Formula; Space group; Case; Method; Heat of solution from its element [eV]
Zr; No. 194; dilute Si solute; ML-r²SCAN; -1.0